compound & symmetry & theory & frequency of the most intense IR-active phonon [cm^-1] \\
\hline
Sc$_{3}$FePb$_{2}$O$_{10}$ & #4 & ML-r2SCAN & 351 \\
Nd$_{4}$Tm$_{3}$ScS$_{12}$ & #115 & ML-r2SCAN & 195 \\
NaSrZnMo$_{2}$N$_{7}$ & #26 & ML-r2SCAN & 897 \\
Tl3CdMn2F9 & P-3m1 & ML-r2SCAN+U and HSE06 & 294 \\
C$_{22}$H$_{34}$Al$_{2}$N$_{2}$ & #2 & ML-r2SCAN+rVV10 and r2SCAN & 1635 \\
SrAlCoC$_{3}$N$_{9}$ & #107 & ML-r2SCAN and HSE06 & 2363 \\
ordered AlSb$_{0.5}$As$_{0.5}$ & #122 & ML-r2SCAN+rVV10 and r2SCAN & 345 \\
Mg$_{2}$BiInS$_{5}$ & #36 & ML-r2SCAN+rVV10 and r2SCAN & 185 \\
lithium metathioborate (LiBS$_{2}$) & #4 & ML-r2SCAN & 871 \\
Sr$_{2}$CaGe$_{2}$S$_{7}$ & #113 & ML-r2SCAN & 349 \\
Y$_{2}$MoO$_{3}$(TeO$_{3}$)$_{3}$ & #2 & ML-r2SCAN & 678 \\
Sr$_{2}$NbN$_{3}$ & #15 & ML-r2SCAN & 696 \\
Ba$_{5}$ZnO$_{6}$ & #12 & ML-r2SCAN & 154 \\
GdAgOSe & Cmme & ML-r2SCAN & 327 \\
LiAl$_{5}$Te$_{4}$Se$_{4}$ & #111 & ML-r2SCAN+rVV10 and r2SCAN & 325 \\
Mg$_{3}$Ta$_{2}$O$_{8}$ & #88 & ML-r2SCAN & 566 \\
O$_{8}$Tc$_{2}$Zn & #164 & ML-r2SCAN & 872 \\
Ca3Nb2O8 & Cmce & ML-r2SCAN & 715 \\
Y$_{5}$Ag$_{2}$O$_{12}$ & #31 & ML-r2SCAN+U and HSE06 & 401 \\
SrPtF$_{6}$ & #148 & ML-r2SCAN & 569 \\
CaSi2O5 & P-1 & ML-r2SCAN & 836 \\
SrAs$_{2}$O$_{4}$ & #38 & ML-r2SCAN & 557 \\
Sr$_{3}$NdMn$_{2}$W$_{2}$O$_{12}$ & #1 & ML-r2SCAN+U and HSE06 & 421 \\
FrBrO$_{3}$ & #160 & ML-r2SCAN & 746 \\